{"compound": "Al4TiO8", "space_group": "C2/m", "system": "nitrogen-on-oxygen substitution", "method": "ML-r2SCAN with HSE06 band edges", "remark": "further charges may be stable", "charge-state transition level (-/0) referenced to the VBM [eV]": 1.91}
{"compound": "BeZn4Te4S", "space_group": "Imm2", "system": "Zn vacancy", "method": "ML-r2SCAN+rVV10 with HSE06 band edges", "remark": "further charges may be stable", "charge-state transition level (-/0) referenced to the VBM [eV]": 0.22}
{"compound": "Au3NbTe4", "space_group": "P-43m", "system": "native gold interstitial", "method": "ML-HSE06 hybrid DFT", "remark": "further charges may be stable", "charge-state transition level (-/0) referenced to the VBM [eV]": 1.18}
{"compound": "BaSrZr4ClO9F", "space_group": "C2/m", "system": "antisite oxygen on the fluorine sublattice", "method": "ML-HSE06 hybrid DFT", "remark": "further charges may be stable", "charge-state transition level (-/0) referenced to the VBM [eV]": 1.25}
{"compound": "C4H5BrN2S", "space_group": "Pca21", "system": "vacant carbon site", "method": "ML-HSE06 hybrid DFT", "remark": "further charges may be stable", "charge-state transition level (-/0) referenced to the VBM [eV]": 2.82}
{"compound": "Ca4B2Si2O11", "space_group": "C2", "system": "antisite boron on the calcium sublattice", "method": "ML-r2SCAN with HSE06 band edges", "remark": "further charges may be stable", "charge-state transition level (-/0) referenced to the VBM [eV]": 5.06}
{"compound": "Ge2SiO6", "space_group": "C2/c", "system": "gallium-on-germanium substitution", "method": "ML-r2SCAN with HSE06 band edges", "remark": "further charges may be stable", "charge-state transition level (-/0) referenced to the VBM [eV]": 2.27}
{"compound": "BaSi2Te2S3", "space_group": "R-3c", "system": "vacant silicon site", "method": "ML-r2SCAN with HSE06 band edges", "remark": "further charges may be stable", "charge-state transition level (-/0) referenced to the VBM [eV]": 1.56}
{"compound": "Cu2Al2Se3S", "space_group": "C2", "system": "vacant selenium site", "method": "ML-r2SCAN+rVV10 with HSE06 band edges", "remark": "further charges may be stable", "charge-state transition level (-/0) referenced to the VBM [eV]": 1.66}
{"compound": "indium(II) selenide", "space_group": "P63/mmc", "system": "nitrogen-on-selenium substitution", "method": "ML-DD-RSH-CAM", "remark": "further charges may be stable", "charge-state transition level (-/0) referenced to the VBM [eV]": 0.71}
{"compound": "BeZnSi2P4", "space_group": "I-4", "system": "Li on Zn's site", "method": "ML-r2SCAN with HSE06 band edges", "remark": "further charges may be stable", "charge-state transition level (-/0) referenced to the VBM [eV]": 0.06}
{"compound": "RbMgF3", "space_group": "P63/mmc", "system": "Li on Mg's site", "method": "ML-HSE06 hybrid DFT", "remark": "further charges may be stable", "charge-state transition level (-/0) referenced to the VBM [eV]": 1.55}
{"compound": "gallium orthotantalate", "space_group": "P2/c", "system": "tungsten-on-tantalum substitution", "method": "ML-r2SCAN with HSE06 band edges", "remark": "further charges may be stable", "charge-state transition level (-/0) referenced to the VBM [eV]": 4.37}
{"compound": "gallium monosulfide", "space_group": "P63/mmc", "system": "chlorine-on-sulfur substitution", "method": "ML-HSE06 hybrid DFT", "remark": "further charges may be stable", "charge-state transition level (-/0) referenced to the VBM [eV]": 1.81}
{"compound": "Gd2O3", "space_group": "Ia-3", "system": "O vacancy", "method": "ML-HSE06 hybrid DFT", "remark": "further charges may be stable", "charge-state transition level (-/0) referenced to the VBM [eV]": 5.13}
{"compound": "HfTiO4", "space_group": "I41/amd", "system": "Nb on Hf's site", "method": "ML-PBE0", "remark": "further charges may be stable", "charge-state transition level (-/0) referenced to the VBM [eV]": 4.76}
{"compound": "LiCaBi", "space_group": "F-43m", "system": "oxygen-on-bismuth substitution", "method": "ML-r2SCAN with HSE06 band edges", "remark": "further charges may be stable", "charge-state transition level (-/0) referenced to the VBM [eV]": 1.17}
{"compound": "ordered Cd0.5Zn0.5Se", "space_group": "I-42d", "system": "fluorine-on-selenium substitution", "method": "ML-r2SCAN+rVV10 with HSE06 band edges", "remark": "further charges may be stable", "charge-state transition level (-/0) referenced to the VBM [eV]": 1.72}
{"compound": "magnesium thioaluminate", "space_group": "R-3m", "system": "lithium-on-magnesium substitution", "method": "ML-r2SCAN+rVV10 with HSE06 band edges", "remark": "further charges may be stable", "charge-state transition level (-/0) referenced to the VBM [eV]": 0.85}
{"compound": "YSi3N5", "space_group": "P212121", "system": "antisite nitrogen on the silicon sublattice", "method": "ML-r2SCAN with HSE06 band edges", "remark": "further charges may be stable", "charge-state transition level (-/0) referenced to the VBM [eV]": 3.02}
{"compound": "SnS4", "space_group": "C2/c", "system": "nitrogen-on-sulfur substitution", "method": "ML-HSE06 hybrid DFT", "remark": "further charges may be stable", "charge-state transition level (-/0) referenced to the VBM [eV]": 1.05}
{"compound": "BaSr2As2", "space_group": "P-3m1", "system": "Sr vacancy", "method": "ML-r2SCAN with HSE06 band edges", "remark": "further charges may be stable", "charge-state transition level (-/0) referenced to the VBM [eV]": 0.44}
{"compound": "SrSnTeO6", "space_group": "P312", "system": "nitrogen-on-oxygen substitution", "method": "ML-r2SCAN with HSE06 band edges", "remark": "further charges may be stable", "charge-state transition level (-/0) referenced to the VBM [eV]": 3.08}
{"compound": "CuBeGaSe3", "space_group": "Cm", "system": "N on Se's site", "method": "ML-r2SCAN with HSE06 band edges", "remark": "further charges may be stable", "charge-state transition level (-/0) referenced to the VBM [eV]": 0.05}